Task: estimate the ML-r2SCAN+rVV10 result for Bi2TaCo (No. 123) (remark: probably metallic, and in good metals electrons carry most of the heat).
Answer: minimum lattice thermal conductivity 0.368 W/(m·K)

Task: estimate the ML-DFT-r2SCAN result for BaCd(SO4)2 (P63/m).
Answer: minimum lattice thermal conductivity 0.87 W/(m·K)

Q: What does ML-DFT-r2SCAN give for Er3Cu2Al (Immm) (remark: probably metallic, and in good metals electrons carry most of the heat)?
A: The minimum lattice thermal conductivity is 0.567 W/(m·K).

Task: estimate the ML-DFT-r2SCAN result for Ba24TcP4Ir3 (No. 137) (remark: probably metallic, and in good metals electrons carry most of the heat).
Answer: minimum lattice thermal conductivity 0.212 W/(m·K)

Q: What does ML-DFT-r2SCAN give for PaRh5Ni2 (No. 139) (remark: probably metallic, and in good metals electrons carry most of the heat)?
A: The minimum lattice thermal conductivity is 1.02 W/(m·K).

Q: What does ML-DFT-r2SCAN give for In3CuP2S2 (No. 115)?
A: The minimum lattice thermal conductivity is 0.669 W/(m·K).

Task: estimate the ML-DFT-r2SCAN result for Ir4SnSr (No. 216) (remark: probably metallic, and in good metals electrons carry most of the heat).
Answer: minimum lattice thermal conductivity 0.651 W/(m·K)

Task: estimate the ML-DFT-r2SCAN result for Ni2ThY2 (No. 71) (remark: probably metallic, and in good metals electrons carry most of the heat).
Answer: minimum lattice thermal conductivity 0.490 W/(m·K)

Task: estimate the ML-DFT-r2SCAN result for Ru2Sc3C (No. 123) (remark: probably metallic, and in good metals electrons carry most of the heat).
Answer: minimum lattice thermal conductivity 1.15 W/(m·K)

Q: What does ML-DFT-r2SCAN give for Na2B4S3 (No. 12)?
A: The minimum lattice thermal conductivity is 0.92 W/(m·K).

Q: What does ML-r2SCAN+U give for Fe2V2BaAs2O13 (No. 14)?
A: The minimum lattice thermal conductivity is 1.20 W/(m·K).

Task: estimate the ML-DFT-r2SCAN result for Ti3ZrSi2 (No. 99) (remark: probably metallic, and in good metals electrons carry most of the heat).
Answer: minimum lattice thermal conductivity 1.27 W/(m·K)